Machine-learning estimates, not calculations

crystal	symmetry	system	functional	remark	result
2H-Se2W	P6_3/mmc	nearest-neighbor Si_W–N_Se pair	estimated DFT-HSE06	shallow levels aren't counted	transition level above valence band (-1/-2) 0.85 eV
monoclinic InGaZnO₄	P2/m, #10	complex of B on the Zn site and Fe on the Ga site, long-range-ordered alloy	ML-DFT-HSE06	-	binding energy (positive if they attract) (between neutral defects) 0.79 eV
wurtzite GaN	P63mc	Na on Ga's site next to P on N's site	ML-predicted DFT-HSE06	shallow levels aren't counted	transition level above valence band (0/-1) 1.18 eV
In2O3	Ia-3	P migration by the vacancy mechanism, bixbyite, on In's site, paired with a vacancy of In, charge -1	ML-predicted DFT-HSE06	-	migration barrier 2.72 eV
zinc-blende GaP	F-43m	diffusion of interstitial As, q=-1	surrogate DFT-r2SCAN	-	migration barrier 0.92 eV
MgO	Fm-3m	Y migration by the vacancy mechanism, rock-salt, on Mg's site, paired with a vacancy of Mg, charge -1	ML-predicted DFT-HSE06	-	migration barrier 2.79 eV
beta-Ga2O3	C2/m	nearest-neighbor Ni_Ga–Mo_Ga pair	ML-predicted DFT-HSE06	shallow levels aren't counted	transition level above valence band (+1/0) 2.44 eV
SiGe	F-43m	B migration by the interstitial mechanism, ordered zinc-blende, charge +3	estimated DFT-r2SCAN	-	migration barrier 1.01 eV